Output of a DFT surrogate for real and hypothetical materials (not simulated directly)

- Al2 Ga2 La1 Mg1 in P-3m1, no. 164: ML-DFT (r2SCAN) room-temperature resistivity 24 uOhm cm
- Ir1 Pt1 Si4 in I4_1/amd, no. 141: ML-DFT (r2SCAN) formation energy -0.6 eV/atom
- ordered Al0.25Ga0.75ZnSiN3 in P-1, no. 2, V_N defect: ML-hybrid DFT (HSE06) (remark: further charges may be stable) transition level ε(0/−1) measured from the VBM 3.8 eV
- Cu1 Ir1 Ni1 Pt1 in F-43m, no. 216: ML-DFT (r2SCAN) bare plasma frequency ωpl 4.8 eV
- amorphous Si65Ge24Nb11 oxide: ML-r²SCAN with HSE06's shift (remark: a learned potential made the glass; this method failed a lab check) estimated Tauc gap 5.3 eV
- Ag4 Ga7 Tb3 in C2/m, no. 12, (51-2) slab: ML-RPBE Cl adsorption energy (RPBE) -1.8 eV
- glassy Al–Si–Y–O (26.5 at.% Al, 7.7 at.% Si, 4.2 at.% Y and 61.5 at.% O): an ML model of a learned potential density ρ 3.1 g/cm³
- In0.5Al0.5As/In0.375Al0.625Sb on CdSe0.625Te0.375(110): ML-HSE06 + spin-orbit coupling (remark: this method failed a lab check) CBO (In0.375Al0.625Sb − In0.5Al0.5As) 1.1 eV
- Ca1 Mg1 P1 Sb1 Sr1 in Cmc2_1, no. 36, temperature: 300: ML-r²SCAN+rVV10 isotope-pure κph at T = 300 K, averaged over directions (BTE, r2SCAN) 2.8 W/(m·K)
- Gd1 K1 O5 Rb1 Ta1 in P4/nmm, no. 129, neutral V_K defect, K-rich: ML-DFT (r2SCAN) formation energy E_f 3.6 eV
- Au1 Ba4 Li1 O6 in Cmcm, no. 63, V_O defect: ML-r²SCAN with HSE06 band edges (remark: further charges may be stable) transition level ε(+1/0) measured from the VBM 1.4 eV
- Al2 Ba1 Hf3 in P4/mmm, no. 123, Ba vacancy migration, path: the easiest: ML-r²SCAN on a learned potential's paths migration barrier Em 0.5 eV